Formula; Space group; System; Theory; Remark; Result
praseodymium cobalt oxide (Pr4Co3O10); P21/c; -; ML-r2SCAN+U; without LO-TO splitting; top optical phonon 622 cm⁻¹
melt-quenched amorphous zinc indium silicon oxide (Zn0.56In0.23Si0.21O1.325); -; -; ML-r2SCAN+rVV10; a learned potential made the glass; formation energy -1.99 eV/atom
amorphous La90Ba5B3Y2 oxynitride with 5% N; -; -; ML-r2SCAN+rVV10; a learned potential made the glass; formation energy -3.47 eV/atom
Pm-3m Cu3Au(100) on Pnnm FeP2(010); -; -; ML-r2SCAN+rVV10 with HSE06 band edges; this method failed a lab check; electron barrier 0.40 eV
amorphous Ge13As7S48Te32; -; -; ML-DFT-HSE06; a learned potential made the glass; predicted gap without tail states 1.95 eV
barium cobalt molybdenum oxide (Ba2CoMoO6); Fm-3m; (100)-oriented surface, from the bulk band edges; ML-r2SCAN+U; -; ionization potential 3.55 eV
trigonal KLiSO4; -; -; ML-DFT-HSE06; -; electronic permittivity 2.13
sodium iron oxide (Na4FeO4); P-1; (001)-oriented surface; ML-r2SCAN+U; -; surface energy 0.55 J/m²
MnGe4Pd3O16; P2/m; -; ML-r2SCAN, quasi-harmonic to first order; -; mean linear thermal expansion at 300 K by r2SCAN 5.7 10⁻⁶/K
CuAsTeSe; P21/c; (100)-oriented surface; ML-RPBE; -; adsorption energy of N by RPBE 2.00 eV
Al5As3Se3; Pmm2; -; ML-DFT-r2SCAN; -; mean lattice thermal conductivity with one isotope of each element at 300 K by the Boltzmann equation in r2SCAN 17.0 W/(m K)
Sr2PdZn3 intermetallic; Pmm2; (100)-oriented surface; ML-DFT-r2SCAN; -; adsorption energy of HCOO by r2SCAN -3.32 eV
C9H9BrO3; P21; -; ML-r2SCAN+rVV10; -; hole mass 7.2 m_e
sodium cobalt iron oxide (Na2CoFeO4); P2/m; -; ML-r2SCAN+U; -; shear modulus 85 GPa
Co2ZrSi; Cmcm; -; ML-DFT-r2SCAN; without LO-TO splitting; top optical phonon 392 cm⁻¹
Sc4CoZn3 intermetallic; Im-3m; (100)-oriented surface; ML-DFT-r2SCAN; -; surface energy 1.67 J/m²
MgZn2Ti3O8; C2/m; -; ML-r2SCAN+U; -; predicted band gap 0.72 eV
Mo; Im-3m; dilute Fe solute; ML-DFT-r2SCAN; -; heat of solution from its element 0.61 eV
Th3Ir intermetallic; Pnma; -; ML-DFT-r2SCAN; -; predicted band gap 0.00 eV
orthorhombic RbO (011)/monoclinic HfSe3 (001) stack; -; -; ML-r2SCAN+rVV10; this method failed a lab check; work of separation 0.47 J/m²
LaSi2; Cmmm; (010) surface; ML-BEEF-vdW, on RPBE's structures; -; adsorption energy of H by BEEF-vdW 0.01 eV
dysprosium cobalt silicide (Dy2Co3Si); R-3m; (11-23)-oriented surface; ML-DFT-r2SCAN; -; work function 3.36 eV
cubic ZnS (111)A/rhombohedral InSe (0001); -; -; ML-r2SCAN+rVV10 with HSE06 band edges; -; valence offset (film less substrate) 0.23 eV
zinc beryllium telluride (Zn3BeTe4); I-42m; Pm_{Zn} center; ML-DFT-HSE06; "further charges may be stable; 4f levels left out"; transition level above valence band (+1/0) 1.96 eV
PbSb2Te4; R-3m; -; ML-r2SCAN+rVV10, quasi-harmonic to first order; -; mean linear thermal expansion at 300 K by r2SCAN 17.2 10⁻⁶/K
cubic FeSi (100)/scheelite CaWO4 (001) stack; -; -; ML-r2SCAN+rVV10; this method failed a lab check; work of separation 1.02 J/m²
Cs4PdP2Se8; P21/c; -; ML-r2SCAN+rVV10; -; hole mass 5.0 m_e
crystalline In/a-Al2O3, with 4.5 interfacial O atoms per nm²; -; -; ML-DFT-r2SCAN; "a learned potential made the glass; this method failed a lab check"; effective work function 4.89 eV
KY(PO3)F3; Pbca; -; ML-DFT-r2SCAN; -; mean electron mass 0.75 electron masses
V3MoO4(PO4)4; P2; -; ML-r2SCAN+rVV10; -; shear modulus 41.9 GPa
orthorhombic NiSi (111)/cubic K2Se (111) stack; -; -; ML-r2SCAN+rVV10; this method failed a lab check; work of separation 0.73 J/m²
strontium zinc platinum oxide (Sr3ZnPtO6); R-3c; -; ML-DFT-HSE06; -; electronic permittivity 4.07